Source of all values: a machine-learned model estimating the named method's output, not calculations or measurements. Some random noise has been added.

With exchange and correlation described by ML-estimated r2SCAN, the work of separation (relaxed separated slabs minus the joined interface, per unit area, with the impurity on its preferred side) for Rh(001) on polar orthorhombic hafnia-type ZrO2(100) with 11.7 H atoms per square nanometre trapped beneath the film (remark: not checked against measurements) is 0.5 J/m2.
Density functional theory with ML-estimated r2SCAN puts the work of separation for a layer of K(110) on a substrate of B-ended Ta2B(001) (CuAl2 structure) with 8.2 O atoms per square nanometre sandwiched between them (remark: not checked against measurements) at 1.1 J/m².
When a single Mo interstitial in the first coordination shell of an interstitial B atom in θ-Al2O3 is treated with ML-estimated HSE06, the pairing energy (isolated neutral defects minus neutral pair, positive if bound) is 3.2 eV.
We consider one Ni atom in an interstitial position held at a cluster of two Sb substituted next to a vacancy in silicon, for which the ML-estimated HSE06 trap binding energy (last interstitial only, all species neutral, positive if trapped) is 3.1 eV.
Next is an overlayer of Bi(0001) on bixbyite-type Sc2O3(110) with 5.9e14 F atoms per square centimetre at the buried interface (remark: this method failed a lab check: a work of adhesion's change between two substrates), where ML-estimated r2SCAN+rVV10 puts the work of separation after relaxation at about 1.2 J/m².
Result for a substitutional Ge atom at the interface that Si(001) forms with YIr (remark: an idealized interface), ML-estimated r2SCAN level, segregation energy (minimum dopant energy over interface sites minus its energy within the semiconductor): about -0.1 eV.
Our ML-estimated r2SCAN+rVV10 estimate of the interfacial work of separation for Sn(100) on C49-type TiSi2(010) with B at an areal density of 5.3 nm^-2 where the two meet (remark: this method has passed no lab check, and failed one on pairs that react) is 1.3 J/m².
In the ML-estimated r2SCAN description of Si on the Ge sublattice at the Ge(110) face beneath a layer of Mo3Si (A15) (remark: an idealized interface), the segregation energy is -0.4 eV.
The predicted interfacial work of separation (both surfaces relaxed, impurity retained by the one that binds it more strongly) for ζ-Fe2N-type V2C(110) coated with TiN(001), with an amount of C equivalent to 0.21 ML at the boundary (remark: not checked against measurements), using ML-estimated r2SCAN, is about 1.96 J/m².
We report the ML-estimated r2SCAN impurity-modified work of separation for Cu(111) in contact with MoO3(100) (molybdite structure) across an interface containing 7.0e14 atoms/cm² of Cl (remark: not checked against measurements) as 0.2 J/m2.
Evaluating the relaxed interfacial work of separation for the Pb(001)/Pd2Si(10-11) (Fe2P structure) interface with 12.9 atoms/nm² of Mn (remark: not checked against measurements) with ML-estimated r2SCAN gives 2.16 J/m².
We report the ML-estimated HSE06 pairwise binding energy for the Hf-on-W substitution adjacent to Ta at a site normally held by W in monolayer WSe2 (remark: all defects neutral) as 0.59 eV.
ML-estimated HSE06 | substitutional Na on the Si site with the N_Si substitutional defect as its nearest neighbour in silicon | association energy (energy released on pairing, with all species neutral) | about 3.3 eV
The ML-estimated r2SCAN work of separation after relaxation for the Au(111)/VB(101) (CrB structure) junction incorporating S at 0.89 monolayer coverage (remark: not checked against measurements) is 0.2 J/m².
In this work, the dopant segregation energy (positive if the dopant prefers the semiconductor interior to every interface site) for the H interstitial at the interface of Ge(110) with an overlayer of Zr5Si3 (remark: an idealized interface) at the ML-estimated r2SCAN level is about -2.12 eV.
Modelling a complex of an interstitial Fe atom and Ta at an interstitial site at nearest-neighbour separation in β-Ga2O3 with ML-estimated HSE06, one finds that the binding energy (energy released when two neutral defects form a neutral pair) is 1.0 eV.
Estimated neutral-state binding energy for quartz-type GeO2 with an extra Sc atom between lattice sites sitting right next to La substituting for Ge (ML-estimated HSE06): about 6.5 eV.
